Estimates for ideal, clean interfaces

Calculations on P4/mbm Hf3Ge2(110) deposited on P63/mmc technetium(10-11) with estimated r²SCAN+rVV10 yield a W_sep of 5 J/m^2. With estimated r²SCAN+rVV10, we obtain for Im-3m radium(100) deposited on P42/n Hf3Ge(110) a W_sep of 1.4 J/m^2. With estimated r²SCAN+rVV10, we obtain for P6422 tantalum disilicide (0001) deposited on P21/c arsenic trisulfide (010) (remark: this method failed a lab check: work of separation) a W_sep of 1.4 J/m^2. Calculations on vanadium(110) deposited on Ti-ended Ti2SC(0001) with estimated r²SCAN+rVV10 (remark: this method has passed no lab check, and failed one on pairs that react) yield a W_sep of 4.6 J/m^2. Calculations on Cmcm zirconium disilicide (010) deposited on Fm-3m thorium mononitride (100) with estimated r²SCAN+rVV10 yield a W_sep of 3.7 J/m^2. With estimated r²SCAN+rVV10, we obtain for P63mc gallium nitride (10-10) deposited on R-3c rhodium trifluoride (01-12) a W_sep of 1.7 J/m^2. Calculations on P-31m ditantalum nitride (10-10) deposited on Pm-3m Sr3SnO(110) with estimated r²SCAN+rVV10 yield a W_sep of 1.6 J/m^2. Calculations on Pnma Pd3B(001) on P3221 SiO2(10-10) with estimated r²SCAN+rVV10 (remark: this method failed a lab check: work of separation) yield a W_sep of 1.8 J/m^2. With estimated r²SCAN+rVV10, we obtain for Ibam Ti6Ge5(010) deposited on F-43m HfPdSn(110) (remark: this method failed a lab check: work of separation) a W_sep of 2.7 J/m^2. Calculations on P63/mmc copper(II) sulfide (0001) deposited on P63/mmc ruthenium(0001) with estimated r²SCAN+rVV10 yield a W_sep of 2.5 J/m^2. With estimated r²SCAN+rVV10, we obtain for Pm-3m HfRu(100) on P63/mmc Ru(10-10) a W_sep of 5.4 J/m^2. With estimated r²SCAN+rVV10, we obtain for P63mc zinc oxide (11-20) deposited on Pnma lanthanum scandate (001) a W_sep of 1.6 J/m^2. Calculations on Cmcm hafnium digermanide (010) deposited on I-43d yttrium sesquicarbide (100) with estimated r²SCAN+rVV10 yield a W_sep of 2.5 J/m^2. With estimated r²SCAN+rVV10, we obtain for Fm-3m hafnium carbide (100) deposited on Pm-3m yttrium hexaboride (110) a W_sep of 2.6 J/m^2. With estimated r²SCAN+rVV10, we obtain for C2/m CuAl(001) deposited on Pnnm osmium diphosphide (101) (remark: this method failed a lab check: work of separation) a W_sep of 2.6 J/m^2. With estimated r²SCAN+rVV10, we obtain for Cmc21 bismuth metasilicate (110) deposited on P42/mbc selenium dioxide (100) a W_sep of 0.4 J/m^2.